Surrogate-model predictions (not first-principles results)

## triclinic Ge32H30O2 [P-1]
ML-HSE06 results
estimated band gap: 1.43 eV

## trigonal Br6Mg3S4Se4Th4 [P3]
ML-HSE06 with spin-orbit coupling results
estimated band gap: 2.86 eV